Estimates from a network trained on simulations for possibly hypothetical materials.

ML-DFT (r2SCAN) predicts that CaAl4Si3O13 [P63] has a mean sound velocity vm of 4.94 km/s.

ML-DFT (r2SCAN) gives BaCaPt2Zn2 intermetallic [Amm2] a mean sound velocity vm of 1.93 km/s.

ML-r2SCAN+rVV10 predicts that CdSn2Sb2 (cadmium tin antimonide) [R-3m] has a mean sound velocity vm of 2.02 km/s.

ML-DFT (r2SCAN) gives ZnPd2Ir intermetallic [P4/mmm] a mean sound velocity vm of 2.67 km/s.

ML-DFT (r2SCAN) predicts that YGe2 (yttrium germanide) [P6_222] has a mean sound velocity vm of 3.13 km/s.

ML-DFT (r2SCAN) gives Ca3Ag2Sn [P4/mmm] a mean sound velocity vm of 2.37 km/s.

ML-DFT (r2SCAN) predicts that Ti6PtSn intermetallic [Pm-3] has a mean sound velocity vm of 3.38 km/s.

ML-DFT (r2SCAN) gives Ra2BaLaPd4 intermetallic [P2_1/m] a mean sound velocity vm of 1.53 km/s.

ML-DFT (r2SCAN) predicts that Y4Ga12Sn intermetallic [Im-3m] has a mean sound velocity vm of 2.06 km/s.

ML-DFT (r2SCAN) gives V6Co2Mo3N2 (vanadium cobalt molybdenum nitride) [P4_132] a mean sound velocity vm of 4.42 km/s.

ML-DFT (r2SCAN) gives LaSc4Si4 (lanthanum scandium silicide) [I4/m] a mean sound velocity vm of 4.06 km/s.

ML-DFT (r2SCAN) predicts that Mg2AcAg intermetallic [P4/mmm] has a mean sound velocity vm of 1.95 km/s.

ML-DFT (r2SCAN) predicts that Au13Zn3 intermetallic [P4mm] has a mean sound velocity vm of 1.22 km/s.

ML-r2SCAN+rVV10 predicts that PdAuTe4 (palladium gold telluride) [C2/m] has a mean sound velocity vm of 1.94 km/s.

ML-DFT (r2SCAN) gives Sr4La4Cu5Pd2 [Imm2] a mean sound velocity vm of 1.76 km/s.

ML-DFT (r2SCAN) predicts that Al5Pt4Zn intermetallic [P4/mmm] has a mean sound velocity vm of 2.21 km/s.

ML-DFT (r2SCAN) predicts that In2CrTe4 (indium chromium telluride) [Pnma] has a mean sound velocity vm of 1.61 km/s.

ML-DFT (r2SCAN) gives Y2Ir12P7 [P-6] a mean sound velocity vm of 2.58 km/s.

ML-DFT (r2SCAN) gives La4Sc3O10 (lanthanum scandium oxide) [I4/mmm] a mean sound velocity vm of 4.06 km/s.

ML-r2SCAN+rVV10 predicts that C23H18Ag2O12 [P1] has a mean sound velocity vm of 1.93 km/s.

ML-DFT (r2SCAN) predicts that AsBaCo2N [Cmcm] has a mean sound velocity vm of 2.98 km/s.

ML-DFT (r2SCAN) predicts that Rb2ThSi3O9 [P63/m] has a mean sound velocity vm of 2.95 km/s.

ML-DFT (r2SCAN) predicts that Au18Mn2Nb2RhTi5 [Cmmm] has a mean sound velocity vm of 2.01 km/s.

ML-DFT (r2SCAN) gives Nb4AuAlN2 (niobium gold aluminum nitride) [P-6m2] a mean sound velocity vm of 3.73 km/s.

ML-r2SCAN+rVV10 gives BaDy2Se4 [Pnma] a mean sound velocity vm of 2.42 km/s.

ML-r2SCAN+rVV10 gives SOF4 [I4] a mean sound velocity vm of 1.76 km/s.

ML-DFT (r2SCAN) predicts that NiB4 (nickel boride) [Cm] has a mean sound velocity vm of 5.55 km/s.

ML-DFT (r2SCAN) predicts that MgGa9Al2 [P4/mmm] has a mean sound velocity vm of 1.47 km/s.

ML-DFT (r2SCAN) predicts that W2Ru5Ir intermetallic [Amm2] has a mean sound velocity vm of 3.97 km/s.

ML-r2SCAN+rVV10 gives Mg12Zn3ReTe16 (magnesium zinc rhenium telluride) [Cc] a mean sound velocity vm of 2.01 km/s.

ML-DFT (r2SCAN) predicts that NiPd2Ir [P63/mmc] has a mean sound velocity vm of 2.72 km/s.

ML-r2SCAN+U gives Mg8V5O16 (magnesium vanadium oxide) [P1] a mean sound velocity vm of 5.25 km/s.